Estimates from a network trained on simulations for materials that may not exist (not simulated directly)

stannic sulfide in R-3m, Ga_Sn, growth conditions giving the lowest defect formation energy; ML-r²SCAN+rVV10 with HSE06 band edges (remark: further charges may be stable); defect formation energy of the +1 charge state for EF at the valence band edge: 1.03 eV
MgZn2Se3 in Cc; ML-r²SCAN+rVV10; highest zone-center longitudinal optical phonon frequency: 324 1/cm
La2WIr4Ge3 in P-4m2; ML-r²SCAN; interband part of Im ε(ω) at a photon energy of 0.5 eV: 42.7
Cu2BeO3 in Pmmn; ML-HSE; refractive index n: 2.10
Rb3Na7Ti2Ag6Te12 in P-3m1; ML-r²SCAN+rVV10 shifted to the HSE06 gap; birefringence Δn at long wavelengths: 0.090
Zn4CaCd3 in Pmmm; ML-r²SCAN; C13: 43 GPa
Nb6In2Ge3P14S8 in P2_1/c, H_i; ML-HSE (remark: further charges may be stable); (+1/0) CTL below the CBM: 0.43 eV
Ba2(SO4)F2 in C2/c; ML-HSE; estimated direct gap Eg^dir: 7.84 eV